Properties predicted by machine learning for real and hypothetical materials (not calculations)

SrMgMo2N4 [P-3m1], (10-11) surface | ML-RPBE | ΔE_OH* (RPBE): -1.6 eV
glassy 62La2O3–38Nb2O5 (mol%) | ML-r2SCAN+rVV10 (remark: a learned potential made the glass) | Young's modulus: 78 GPa